Formula, Space group, Method, Remark, Result
bilayer WO3, -, ML-r²SCAN+rVV10, this method failed a lab check, work of separation 0.42 J m⁻²
Ti3N2O3, Cmcm, ML-DFT-HSE06, -, estimated band gap E_g 2.5 eV
Y20MoW7O48, Pc, ML-DFT-HSE06, -, ion-clamped dielectric constant 4.5
F-43m TiCoSb(110) on F-43m ZnS(100), -, ML-r²SCAN+rVV10 with HSE06 band edges, -, VBM of the film relative to the substrate 1.3 eV